ML-r2SCAN with HSE06 band edges gives a H interstitial defect (Hᵢ) in Rh₂ZnO₄ spinel (remark: further charges may be stable) an ε(+1/0) − Ev of 1.98 eV. ML-r2SCAN+rVV10 with HSE06 band edges predicts that Cr on Sr's site in SrS [Fm-3m] (remark: further charges may be stable) has an ε(+1/0) − Ev of 1.53 eV. ML-HSE06 predicts that Mg-site Cr (Cr_Mg) in PdMgO₃ [R3̄] (remark: further charges may be stable) has an ε(+1/0) − Ev of 2.26 eV. ML-r2SCAN with HSE06 band edges predicts that Sc-site Al (Al_Sc) in VMgScO₅ [P2₁/c] (remark: further charges may be stable) has an ε(+1/0) − Ev of 1.03 eV. ML-r2SCAN+rVV10 with HSE06 band edges predicts that the P vacancy (V_P) in ZrAgP₂Se₆ [P3̄1c] (remark: further charges may be stable) has an ε(+1/0) − Ev of 0.83 eV. ML-r2SCAN with HSE06 band edges gives interstitial H in SrCuSeF [P4/nmm] (remark: further charges may be stable) an ε(+1/0) − Ev of 0.93 eV. ML-HSE06 predicts that O-site Ir (Ir_O) in Sn₃Ba₄O₁₀ [I4/mmm] (remark: further charges may be stable) has an ε(+1/0) − Ev of 2.00 eV. ML-HSE06 predicts that a H interstitial defect (Hᵢ) in Cd₃MgO₄ [P4̄3m] (remark: further charges may be stable) has an ε(+1/0) − Ev of 1.82 eV.